These calculated values have been blurred a little, so none is exact

{"compound": "alpha-Al2O3", "system": "single C atom replacing Al and the Ge-on-Al substitution on neighbouring sites", "method": "approximate HSE06", "remark": "C_Al–Ge_Al(-2) has rearranged away from the named sites; the host may rearrange around C_Al–Ge_Al(-2)", "pair binding energy at total charge -2 [eV]": 1.99}
{"compound": "wurtzite GaN", "system": "S on N's site next to Sc on Ga's site", "method": "approximate HSE06", "complex binding energy with E_F at the conduction band's bottom [eV]": 0.06}
{"compound": "2H-AlN", "system": "nitrogen interstitial beside oxygen in place of one nitrogen atom", "method": "approximate HSE06", "remark": "the host may rearrange around O_N–N_i(+1)", "+1/0 thermodynamic level (from VBM) [eV]": 2.11}
{"compound": "ZnO", "space_group": "P63mc", "system": "C hopping via vacancies, wurtzite, on O's site, paired with a vacancy of O, charge 0", "method": "approximate r2SCAN", "hopping barrier for long-range diffusion (in all three dimensions) [eV]": 1.76}
{"compound": "germanium", "system": "vacancy on the Ge sublattice directly beside the Li interstitial", "method": "approximate HSE06", "remark": "the atom fills the vacancy", "ε(-2/-3) above the valence band maximum [eV]": 0.38}
{"compound": "Sc2O3", "space_group": "Ia-3", "system": "-3 state of Y_Sc + V_Sc complex, bixbyite", "method": "approximate r2SCAN", "migration barrier (along [1 1 -1]) [eV]": 2.41}
{"compound": "monoclinic ZrO2", "system": "Ge_Zr-Y_Zr pair", "method": "approximate HSE06", "binding energy for Ge_Zr(+1) + Y_Zr(-1) → Ge_Zr–Y_Zr(0) [eV]": 0.7}
{"compound": "bulk 2H-MoS2", "system": "N_S-Re_Mo pair", "method": "approximate HSE06", "remark": "the donor level of Re_Mo is probably too deep", "binding energy (positive if they attract) (N_S(-1) + Re_Mo(+1) → N_S–Re_Mo(0)) [eV]": 0.37}
{"compound": "HfZrO4", "space_group": "Pc", "system": "complex of a V_Hf vacancy and a H_i interstitial, an ordered alloy", "method": "approximate HSE06", "remark": "the host may rearrange around v_Hf–H_i(+1); the host may rearrange around v_Hf–H_i(0)", "E(+1/0) − E_VBM [eV]": 1.55}
{"compound": "4H-SiC", "system": "Be on Si's site next to Ge on Si's site", "method": "approximate HSE06", "E(-1/-2) − E_VBM [eV]": 0.83}
{"compound": "monoclinic Ga2O3", "system": "complex of one S atom in place of a host O atom and the Ga_i defect at nearest-neighbour separation", "method": "approximate HSE06", "complex binding energy, S_O(0) + Ga_i(+1) → S_O–Ga_i(+1) [eV]": -0.22}
{"compound": "zinc-blende GaAs", "system": "first-neighbour pair formed by the Li interstitial and one N atom in place of a host As atom", "method": "approximate HSE06", "binding energy (positive if they attract) (Fermi level at mid-gap) [eV]": -0.25}
{"compound": "polar orthorhombic HfO2", "space_group": "Pca21", "system": "nearest-neighbor pair of Mg in place of one Hf atom and La replacing a Hf atom", "method": "approximate HSE06", "remark": "the host may rearrange around La_Hf–Mg_Hf(+2); the host may rearrange around La_Hf(+1); the host may rearrange around Mg_Hf(+1)", "reaction energy gain for La_Hf(+1) + Mg_Hf(+1) → La_Hf–Mg_Hf(+2) [eV]": 0.84}
{"compound": "ZrN", "system": "Co_Zr–V_Zr complex, rock-salt", "method": "approximate r2SCAN", "remark": "The lowest form has the vacancy as far from the guest as the definition allows, so they may repel, and be kept together only by the definition", "migration barrier (in all three dimensions) [eV]": 3.29}
{"compound": "tetragonal SrTiO3", "system": "Sr monovacancy paired with the Nb_Ti substitutional defect at nearest-neighbour distance", "method": "approximate HSE06", "remark": "sensitive to the host's soft mode; the perfect host can distort, which the reference lacks; the host may rearrange around Nb_Ti–v_Sr(+2); a lower state of Nb_Ti–v_Sr(+2) may be missing; the host may rearrange around v_Sr(0)", "pair binding energy at total charge +2 [eV]": 0.27}
{"compound": "α-quartz SiO2", "space_group": "P3221", "system": "C on O's site next to interstitial H", "method": "approximate HSE06", "binding energy (positive if they attract) (between neutral defects) [eV]": 5.13}
{"compound": "MgO", "space_group": "Fm-3m", "system": "1NN complex of a single Mg vacancy with the O monovacancy", "method": "approximate HSE06", "-1/-2 level, VBM-referenced [eV]": 4.63}
{"compound": "zinc-blende InP", "space_group": "F-43m", "system": "nearest-neighbor pair of a Cd_In substitution and a C_P substitution", "method": "approximate HSE06", "remark": "C_P–Cd_In can rearrange into a lower defect", "binding energy in the neutral charge state [eV]": -0.12}
{"compound": "zinc-blende CdTe", "space_group": "F-43m", "system": "In on Cd's site next to a vacancy of Te", "method": "approximate HSE06", "binding energy (positive if they attract) (In_Cd(+1) + v_Te(0) + 2 e⁻ → In_Cd–v_Te(-1)) [eV]": 0.85}
{"compound": "rhombohedral LaAlO3", "space_group": "R-3c", "system": "Sr on La's site next to a vacancy of La", "method": "approximate HSE06", "E(-3/-4) − E_VBM [eV]": 1.07}
{"compound": "rutile GeO2", "system": "vacancy of O next to a vacancy of O", "method": "approximate HSE06", "transition level for +2/+1 relative to the VBM [eV]": 2.98}
{"compound": "silicon", "system": "complex of substitutional sulfur on the silicon sublattice and interstitial chlorine", "method": "approximate HSE06", "binding energy with pair and constituents neutral [eV]": 2.38}
{"compound": "InGaZnO4", "space_group": "P2/m", "system": "single Ga vacancy paired with Al substituting for Ga at nearest-neighbour distance, an ordered alloy", "method": "approximate HSE06", "remark": "the host may rearrange around Al_Ga–v_Ga(0); Al_Ga–v_Ga can rearrange into a lower defect", "0/-2 thermodynamic level (from VBM) [eV]": 1.86}
{"compound": "LiTaO3", "space_group": "R3c", "system": "interstitial In with charge +3, rhombohedral", "method": "approximate r2SCAN", "activation energy for migration (within the (0 0 1) plane) [eV]": 3.64}